Estimated by a model fitted to DFT

formula & functional & remark & result \\
\hline
tetragonal TiAl3(101)/hexagonal Nb2GaC(0001) & surrogate r2SCAN+rVV10 & - & ideal work of separation (W_sep) 3.95 J/m^2 \\
cubic AlAs(110)/orthorhombic HfGeTe4(010) & surrogate r2SCAN+rVV10 & - & ideal work of separation (W_sep) 0.35 J/m^2 \\
3C-Ag(100)/tetragonal YB4(110) & surrogate r2SCAN+rVV10 & - & ideal work of separation (W_sep) 2.3 J/m^2 \\
fcc Cu(110)/orthorhombic GdAlO3(001) & surrogate r2SCAN+rVV10 & this method failed a lab check: work of separation & ideal work of separation (W_sep) 1.35 J/m^2 \\
hexagonal Pt2Si3(0001)/hexagonal MoN(11-20) & surrogate r2SCAN+rVV10 & - & ideal work of separation (W_sep) 3.2 J/m^2 \\
tetragonal NbP(103)/cubic Mg2Si(111) & surrogate r2SCAN+rVV10 & this method failed a lab check: work of separation & ideal work of separation (W_sep) 1.21 J/m^2 \\
Im-3m Cs(100) on Fm-3m VN(100) & surrogate r2SCAN+rVV10 & - & ideal work of separation (W_sep) 0.59 J/m^2 \\
B32 LiGa(111)/tetragonal MnO2(101) & surrogate r2SCAN+rVV10 & this method failed a lab check: work of separation & ideal work of separation (W_sep) 2.31 J/m^2 \\
tetragonal MnPd(110)/hexagonal close-packed Lu(0001) & surrogate r2SCAN+rVV10 & - & ideal work of separation (W_sep) 3.35 J/m^2 \\
orthorhombic SrBi2Ta2O9(100)/NaCl-type TbN(100) & surrogate r2SCAN+rVV10 & - & ideal work of separation (W_sep) 1.56 J/m^2 \\
tetragonal Pb2ZrTiO6(100) [perovskite (110)]/cubic CaS(100) & surrogate r2SCAN+rVV10 & - & ideal work of separation (W_sep) 1.01 J/m^2 \\
hexagonal Pt2Si3(0001)/orthorhombic CoB(001) & surrogate r2SCAN+rVV10 & - & ideal work of separation (W_sep) 3.47 J/m^2 \\
fcc Cu(100)/tetragonal Nb5Si3(110) & surrogate r2SCAN+rVV10 & - & ideal work of separation (W_sep) 3.57 J/m^2 \\
tetragonal W2B(001)/cubic AgBr(100) & surrogate r2SCAN+rVV10 & this method failed a lab check: work of separation & ideal work of separation (W_sep) 1.93 J/m^2 \\
P42/mnm TaO2(100) on Pnma PtSi(100) & surrogate r2SCAN+rVV10 & - & ideal work of separation (W_sep) 1.48 J/m^2 \\
hexagonal PtSn(10-11)/cubic InAs(100) & surrogate r2SCAN+rVV10 & this method failed a lab check: work of separation & ideal work of separation (W_sep) 1.61 J/m^2 \\
I4/mcm Mo2B(101) on P6/mmm YSi2(10-11) & surrogate r2SCAN+rVV10 & - & ideal work of separation (W_sep) 3.73 J/m^2 \\
interface between TiAl(101) and NbN(001) & surrogate r2SCAN+rVV10 & this method has passed no lab check, and failed one on pairs that react & separation work 2.38 J/m^2 \\
Pm-3m HoTl(100) on Pnnm FeP2(010) & surrogate r2SCAN+rVV10 & this method failed a lab check: work of separation & ideal work of separation (W_sep) 3.13 J/m^2 \\
orthorhombic CaAg(010)/CsCl-type TbMg(100) & surrogate r2SCAN+rVV10 & - & ideal work of separation (W_sep) 1.49 J/m^2 \\
FeB-type ZrGe(010)/B2 PrCd(100) & surrogate r2SCAN+rVV10 & - & ideal work of separation (W_sep) 2.29 J/m^2 \\
P6/mmm YCu5(0001) on I4/mmm TaNi2(110) & surrogate r2SCAN+rVV10 & - & ideal work of separation (W_sep) 3.74 J/m^2 \\
Cmcm Y3Ge4(001) on P42/mnm CoF2(100) & surrogate r2SCAN+rVV10 & this method failed a lab check: work of separation & ideal work of separation (W_sep) 1.72 J/m^2 \\
hexagonal Ti2GaC(0001)/orthorhombic ZrPtGe(001) & surrogate r2SCAN+rVV10 & - & ideal work of separation (W_sep) 4.51 J/m^2 \\
NaCl-type NaI(110)/cubic BaTe(100) & surrogate r2SCAN+rVV10 & - & ideal work of separation (W_sep) 0.31 J/m^2 \\
cubic Co2MnSi(111)/wolframite-type ZnWO4(010) & surrogate r2SCAN+rVV10 & this method failed a lab check: work of separation & ideal work of separation (W_sep) 1.43 J/m^2 \\
orthorhombic PdGe(101)/face-centered cubic Al(100) & surrogate r2SCAN+rVV10 & - & ideal work of separation (W_sep) 2.36 J/m^2 \\
orthorhombic P2O5(100)/SiO2(001) [P4_12_12] & surrogate r2SCAN+rVV10 & - & ideal work of separation (W_sep) 0.81 J/m^2 \\
hexagonal BeO(10-10)/orthorhombic Ca2SnO4(010) & surrogate r2SCAN+rVV10 & - & ideal work of separation (W_sep) 1.1 J/m^2 \\
Fm-3m NdSb(100) on Pm-3m BaZrO3(100) & surrogate r2SCAN+rVV10 & this method failed a lab check: work of separation & ideal work of separation (W_sep) 0.89 J/m^2 \\
orthorhombic NiSi(001)/cubic CoAl(110) & surrogate r2SCAN+rVV10 & - & ideal work of separation (W_sep) 3.51 J/m^2 \\
tetragonal Nb5Te4(110)/α-Co2Si(100) & surrogate r2SCAN+rVV10 & - & ideal work of separation (W_sep) 2.68 J/m^2 \\